Machine-learning estimates, not calculations

| Compound | Symmetry | Case | Method | Remark | Result |
|---|---|---|---|---|---|
| C | Fd-3m | Sb on C's site next to Zn on C's site | ML-predicted HSE06 | shallow levels aren't counted | transition level above valence band (+1/0) 2.67 eV |
| rutile GeO₂ | P4₂/mnm | Li atom occupying a Ge lattice site next to interstitial vanadium | estimated HSE06 | shallow levels aren't counted | transition level above valence band (+1/0) 1.37 eV |
| Cu₂O | Pn-3m | Mg_Cu-Niᵢ associate | ML-predicted HSE06 | shallow levels aren't counted | transition level above valence band (0/-1) 1.84 eV |
| hafnon (HfO₄Si) | - | Mg_Hf-Y_Si associate | ML-HSE06 | shallow levels aren't counted | transition level above valence band (+1/0) 0.64 eV |
| α-BeO | - | K_Be-Sc_Be associate | surrogate HSE06 | shallow levels aren't counted | transition level above valence band (+1/0) 1.55 eV |
| A-La₂O₃ | - | Fe_La-S_O associate | estimated HSE06 | shallow levels aren't counted | transition level above valence band (+2/0) 2.1 eV |
| ordered Hf₀.₅Zr₀.₅O₂ | Pc | V_Hf-Oᵢ associate, compositionally ordered alloy | surrogate HSE06 | shallow levels aren't counted | transition level above valence band (0/-1) 1.83 eV |
| HfO₂ | Pca2₁ | C_O-Cu_Hf associate | ML-predicted HSE06 | shallow levels aren't counted | transition level above valence band (-2/-3) 3.95 eV |
| C-type O₃Y₂ | - | Cu_Y-Li_Y associate | estimated HSE06 | shallow levels aren't counted | transition level above valence band (0/-1) 1.37 eV |
| GaSb-I | - | Mo_Ga-Zn_Ga associate | ML-HSE06 | shallow levels aren't counted | transition level above valence band (0/-1) 0.56 eV |
| alpha-Al2O3 | R-3c | Li on Al's site next to interstitial F | estimated HSE06 | shallow levels aren't counted | transition level above valence band (-2/-3) 3.09 eV |
| GaInO₄Zn | P2/m | Hf_In-Sr_Ga associate, compositionally ordered alloy | estimated HSE06 | shallow levels aren't counted | transition level above valence band (+1/0) 0.48 eV |